These calculated values have been blurred a little, so none is exact.

For C on O's site next to C on O's site in HfZrO4 (Pc, an ordered alloy) (remark: a level of C_O–C_O may be missing), the approximate r2SCAN metastable (3-/4-) transition level above the valence band is 3.3 eV.
In approximate r2SCAN, the W_sep (unrelaxed) associated with crystalline TcW on amorphous ZrO2 with 4.5 O/nm² between them (remark: a learned potential made the glass) is 3.68 J/m².
For a vacancy of Si next to interstitial H in zinc-blende SiGe (F-43m, an ordered alloy), the approximate HSE06 pairing energy (n-type limit, EF = Ec, positive = bound) is 0.96 eV.
What does approximate r2SCAN give for the E_mig within the (0 0 1) plane of Sn_i diffusion in hexagonal BN (neutral, unpaired electrons: 2)? about 0.3 eV.
The Em (3D, upper bound) for Sn_i diffusion in θ-Al2O3 (+4 charge state) (remark: r2SCAN's barrier changed by +0.51 eV from the smaller supercell to the larger, so it may not be converged in the cell's size; In r2SCAN a form with the displaced host atom further from the guest, or the host further rearranged, lies up to 0.4 eV below the lowest compact form; The r2SCAN search in 100 sites also met a path whose top is at only about 1.6 eV), according to approximate r2SCAN, is 2.72 eV.
The approximate r2SCAN 3D migration barrier for vacancy-mediated Ge diffusion on the Al sublattice in fcc Al is 1.02 eV.
Within the approximate HSE06 approximation, the maximum E_saddle among steps that move the dopant for vacancy-mediated Zr diffusion on the Y sublattice in rhombohedral YOF (-2 charge state) (remark: In r2SCAN the search met a form with two or more host atoms on other elements' sites, 3.0 eV under the path's top) takes the value 3.4 eV.
At the approximate HSE06 level, the pairing energy (C_B[0] + C_B[+] ⇌ (C_B–C_B)[+], positive = bound) for the C-C pair (C_B–C_B) in c-BN is about 0.8 eV.
We report the approximate HSE06 pairing energy (As_Si[+] + N_C[+] + 2 e⁻ ⇌ (As_Si–N_C)[0], positive = bound) for the N-As pair (N_C–As_Si) in 4H-SiC as 1.90 eV.
Modelling Si_i diffusion in hexagonal La2O3 (+4 charge state) (remark: The lowest form's or the saddle's largest moves, in the smaller cell and then in HSE06, add up to over 0.8 Å, so HSE06's value is less sure) with approximate r2SCAN, one finds that the Em (3D, upper bound) is about 3.21 eV.
Estimated maximum E_saddle among steps that move the dopant for vacancy-mediated Zn diffusion on the Ru sublattice in hcp Ru (approximate r2SCAN): about 0.92 eV.
For the 3D migration barrier of vacancy-mediated Zr diffusion on the Ti sublattice in anatase TiO2 (-4 charge state) (remark: The r2SCAN search in 96 sites also met a path whose top is at only about 2.0 eV), approximate HSE06 yields 2.74 eV.
Next is the F-Mg pair (F_i–Mg_Si) in alpha-quartz SiO2 (remark: Mg_Si–F_i(+2) can rearrange into a lower defect; the host may rearrange around Mg_Si–F_i(+2); Mg_Si–F_i(+1) can rearrange into a lower defect; the host may rearrange around Mg_Si–F_i(+1); Mg_Si–F_i can rearrange into a lower defect), where approximate HSE06 puts the (2+/+) double donor level above the valence band at 0.71 eV.
Density functional theory with approximate r2SCAN puts the lowest energy found at a separation of 4.8 Å relative to the nearest-neighbor pair (charge state +3) for the vacancy-Zr pair (V_O–Zr_Sc) in cubic Sc2O3 (Ia-3, No. 206) at about -0.53 eV.
Evaluating the valence band offset ΔEv (positive if lower in In0.3125Al0.5Ga0.1875P) for the junction between GaAs and In0.3125Al0.5Ga0.1875P, coherently strained to (001)-oriented GaAs with approximate HSE06 with spin–orbit coupling gives 0.4 eV.
Our approximate HSE06 with spin–orbit coupling estimate of the valence band offset ΔEv (positive if lower in AlP0.625Sb0.375) for Ge0.90625Sn0.09375/AlP0.625Sb0.375 on Ge(110) is 1.04 eV.
Note on the HgCdTe2(100) [zincblende (110)]/RbAu(110) heterojunction: valence band offset ΔEv (positive if lower in RbAu) with approximate r2SCAN+rVV10 with HSE06 band edges is about -0.24 eV.
